Approximate values: calculated results with some random noise added.

Approximate DFT (r2SCAN) predicts the barrier to long-range migration in three dimensions for diffusion of interstitial ruthenium in zinc-blende BN (F-43m, +2 charge state) to be 4.09 eV.
The conduction band offset ΔE$_c$ (positive if lower in InSe) for Pm-3m RbAu(110) on R3m InSe(0001), according to approximate r2SCAN+rVV10 with HSE06 band edges, is 1.4 eV.
With exchange and correlation described by approximate DFT (r2SCAN), the unrelaxed W$_{sep}$ for InNb on amorphous SiO2 (remark: a learned potential made the glass) is 0.2 J/m^2.
Q: What is the approximate hybrid DFT (HSE06) acceptor level (0/-) above E$_v$ for a barium dopant on a hafnium site complexed with a tungsten dopant on a hafnium site in m-HfO$_2$? A: 3.11 eV.
In the case of a germanium dopant on an yttrium site complexed with the hydrogen interstitial in cubic Y$_2$O$_3$ (Ia-3) (remark: some electrons of Ge_Y–H_i(-4) may be the host's own; some electrons of Ge_Y(-3) may be the host's own), the pair binding energy (Ge$_{Y}^{3-}$ + H$_{i}^{-}$ -> (Ge$_{Y}$–H$_{i}$)$^{4-}$, positive if bound) from approximate PBE0 is about -0.4 eV.
In the case of diffusion of rhodium-site copper via rhodium vacancies in Rh, the solute-vacancy binding energy (positive = attractive) from approximate DFT (r2SCAN) is 0.0 eV.
The approximate hybrid DFT (HSE06) prediction for the impurity segregation energy (interface minus bulk In$_{0.5}$Al$_{0.5}$As) of interstitial F at the In$_{0.5}$Al$_{0.5}$As/In$_{0.5}$Ga$_{0.5}$As(001) interface (1.44×10¹⁴/cm²) is -0.06 eV.
Going by approximate r2SCAN with hybrid band edges, the hole barrier height for the Si$_{0.8}$B$_{0.2}$O$_{1.9}$/Si insulator-semiconductor interface (remark: a learned potential made the glass; this method failed its lab check) should be 6.27 eV.
